Wherever a method is named below, the value is a machine-learned estimate of what it would give, not a calculation or measurement. Some random noise has been added.

Based on ML-predicted HSE06, the defect-pair binding energy for a defect pair in zircon, ZrSiO4 with an extra Hf atom between lattice sites next to a single Ru atom replacing Zr (remark: all defects neutral) is estimated at 10.6 eV.
The ML-predicted HSE06 pairing energy (isolated neutral defects minus neutral pair, positive if bound) for Li substituting for B next to the Sc_B substitutional defect in cubic BN is 0.1 eV.
For Sb occupying one Se site and Re at a site normally held by Mo side by side in monolayer MoSe2, ML-predicted HSE06 gives the neutral-pair binding energy (positive when the pair is more stable than its separate neutral parts) as about 1.19 eV.
What does ML-predicted HSE06 give for the binding energy (energy released when two neutral defects form a neutral pair) of the first-neighbour pair formed by an extra Li atom between lattice sites and interstitial H in zinc-blende CdTe? about 1.0 eV.
Evaluating the complex binding energy (sum of the two neutral formation energies minus that of the neutral pair) for one Zr atom in an interstitial position paired with Ti at an interstitial site at nearest-neighbour distance in hafnon, HfSiO4 with ML-predicted HSE06 gives 0.40 eV.
Based on ML-predicted HSE06, the neutral complex binding energy for a complex of one B atom in place of a host W atom and substitutional Br on the S site at nearest-neighbour separation in WS2 (P63/mmc) is estimated at 1.8 eV.
ML-predicted HSE06 | one Si atom in place of a host Al atom paired with S substituting for O at nearest-neighbour distance in θ-Al2O3 | defect-pair binding energy (all species neutral, positive for attraction) | -0.53 eV
Result for Si substituting for S adjacent to the Co-on-Mo substitution in monolayer MoS2, ML-predicted HSE06 level, pair binding energy (energy of the isolated neutral defects minus that of the neutral pair): 1.7 eV.
The binding energy (drop in energy from two distant neutral defects to one neutral pair) for the 1NN complex of the Ba_Ca substitutional defect with C at a site normally held by F in CaF2, according to ML-predicted HSE06, is about 0.0 eV.
